These calculated values have been blurred a little, so none is exact.

If approximate r²SCAN is used for the Zn_In-W_In complex in c-In2O3, the resulting binding energy (positive if they attract) (W_In(+3) + Zn_In(-1) → W_In–Zn_In(+2)) is about 1.52 eV.
Approximate r2SCAN+rVV10 with HSE06 band edges | a trigonal Li2CeP2(0001)/cubic GaAs(111)B stack | valence offset (film less substrate) | about -1.10 eV
Here the electron barrier for the Chevrel-phase Mo3Te4(01-12)/cubic PbS(110) interface (remark: this method failed a lab check: a barrier's change between two metals on one substrate) is given by approximate r2SCAN+rVV10 with HSE06 band edges as about 0.1 eV.
Approximate r2SCAN+rVV10 with HSE06 band edges | an orthorhombic RuSb2(010)/tetragonal GeO2(110) stack | valence offset (film less substrate) | 3.37 eV
The short answer is that the approximate HSE metastable transition level above valence band (-1/-2) for the V_Ga-Sn_Ga complex in GaInO4Zn (No. 10, alloy in an ordered configuration) is 0.96 eV.
Going by approximate r2SCAN (Ansatz, on a learned potential's structure, coarse mesh), the segregation energy per defect for a Σ11(113) grain boundary in Cu with C in hole 1, in a 2-fold cell should be about -0.7 eV.
With the approximate r2SCAN+rVV10 functional, the work of separation for P63/mmc Lu(10-10) on P-4m2 AlInP2(100) [zincblende (110)] (remark: this method failed a lab check: work of separation) works out to about 2.20 J/m².
The segregation energy (from the interior of Ge) for Al in place of Ge at the interface of GaAs on Ge(001) (1.55×10¹⁴ per cm²), according to approximate HSE, is -0.7 eV.
With the approximate r²SCAN functional, the segregation energy at the deepest site for B in Ru at 750 K works out to about -2.41 eV.
For the Be_Ga-Be_Ga complex in beta-Ga2O3, approximate PBE0 gives the transition level above valence band (0/-1) as about 0.80 eV.
[approximate r²SCAN] The transition level above valence band (0/-1) for the C_O-C_O complex in baddeleyite-type HfO2 (remark: a level of C_O–C_O may be missing) is 3.50 eV.
Method: approximate HSE; property: migration barrier (along [0 1 0]); structure: Zn diffusing interstitially in θ-Al2O3 (No. 12, q = 0); value: about 0.80 eV.
The approximate r2SCAN+rVV10 prediction for the work of separation of the rhombohedral MnTiO3(01-12)/monoclinic AlGa3N4(010) [wurtzite (11-20)] interface is about 3.1 J/m².
[approximate r²SCAN] The migration barrier (within the (0 0 1) plane) for As diffusing interstitially in bulk 2H-Se2W (No. 194, q = +1, unpaired electrons: 2) (remark: r2SCAN's barrier changed by -0.17 eV from the smaller supercell to the larger, so it may not be converged in the cell's size) is about 0.81 eV.
